Estimates, from a fitted model

# ML-estimated static dielectric constant; ML-estimated band gap [eV]; ML-estimated bulk modulus [GPa]; ML-estimated Debye temperature [kelvin]; ML-estimated highest optical phonon frequency [cm⁻¹]
Er₂Nd₂SrSeO₆ 17.9 3.57 115 353 590
GaO₃Yb 17.9 3.95 192 481 696
MgSn(TiO3)3 (space group P-6c2) 20.2 3.48 162 580 844
NaTa₀.₉₉₉Nb₀.₀₀₁O₃ 155 3.98 177 517 862
Cd₀.₇Zn₀.₃As₂ 16.4 1.03 48.5 229 269
Tc₀.₇₅Cs₀.₂₅P₃ 15.9 0.72 85 440 526
CaAlH4Cl4 5.8 6.40 16.8 257 1807
MgTa2In2S9 (space group I4/mmm) 20.9 1.62 51 253 433
LiDy3BrCl9 8.9 5.94 31.9 205 324
SiCO₃ (space group Pnma) 3.35 7.09 17.0 351 1642
Zn₃Sb₂O₈ 11.8 3.44 142 414 792
CrBa₃P₂O₉ 9.6 3.18 80 379 1074
Br₄Ir (space group Cmmm) 5.5 1.09 14.6 116 270
VBi5O10 52 2.56 68 242 785
Sr₅SiF₆O₄ 9.2 6.94 84 396 775
InFeV₂O₅ 20.8 0.74 146 446 664
Al₃GdB₄Se₁₂ 10.0 2.44 38.0 231 815
La₂H₄O₅ 16.4 5.34 63 347 3443
TaScYbO₆ 22.9 3.90 167 453 840
RuP3SbO11 6.9 2.08 40.1 397 1213
KRbO 10.0 2.70 29.7 218 254
Ca4EuGd2B5O16 11.0 3.76 119 469 1283
NbEuSr₂O₆ 31.5 3.46 132 405 767
ErSClO3 7.2 5.60 40.6 257 1026
Ba₀.₇₃Sr₀.₂₇TiO₃ 504 3.37 130 435 663
Sn₃Tl₁₅SbS₁₆ 32.1 1.79 21.0 123 342
CaNaB₅O₉ 6.4 5.41 49.9 514 1515
Li₀.₉₈Na₀.₀₂N₃ 7.2 4.93 20.2 387 2102
TaNdBa₂O₆ (space group C2/m) 37.8 4.39 139 345 788
V₄CdNa₂O₁₂ 8.7 2.70 49.8 370 983
CoZn₀.₉₉Mg₀.₀₁O₂ 13.4 2.86 169 477 551
BrCl3 (space group P-1) 3.81 2.62 7.3 140 462